Estimated by a model fitted to DFT

ML-estimated r2SCAN+rVV10 run on P4/mbm Ta3B2(111) on Fm-3m Pt(100) finished: W_sep = 5.9 J/m²
ML-estimated r2SCAN+rVV10 run on film of tetragonal ZnP₂(001) on cubic GaP(110) finished: W_sep = 0.6 J/m²